Surrogate-model predictions

Compound & Functional & Remark & Work of separation [J/m²] \\
\hline
NaCl(100) covered by MgAl₂O₄(100) & ML-r²SCAN+rVV10 & - & 0.79 \\
LaTaO₄(100) covered by Ta₂B(001) & ML-r²SCAN+rVV10 & this method failed a lab check: work of separation & 1.26 \\
LaOS(201) covered by CrO₂(100) & ML-r²SCAN+rVV10 & this method failed a lab check: work of separation & 1.58 \\
La₂TiO₅(001) covered by SnO(001) & ML-r²SCAN+rVV10 & - & 0.54 \\
TaN(101̄0) [P6̄2m] covered by Cu(110) & ML-r²SCAN+rVV10 & - & 3.3 \\
Fm-3m Ag(110) on Pbcn W2C(010) & ML-r²SCAN+rVV10 & - & 2.66 \\
NiAl(110)–KCl(110) interface & ML-r²SCAN+rVV10 & this method failed a lab check: a work of adhesion's change between two substrates & 0.39 \\
LaBi(100) covered by PdCu₃(100) & ML-r²SCAN+rVV10 & - & 1.97 \\
OsP₂(101) covered by V₃B₄(001) & ML-r²SCAN+rVV10 & this method failed a lab check: work of separation & 4.44 \\
RbLuS₂(101̄4) covered by FePt(100) & ML-r²SCAN+rVV10 & this method failed a lab check: work of separation & 1.24 \\
AuZn(100) covered by V(100) & ML-r²SCAN+rVV10 & - & 3.52 \\
Zn₂PN₃(100) covered by Nb₂O₅(100) & ML-r²SCAN+rVV10 & - & 1.75 \\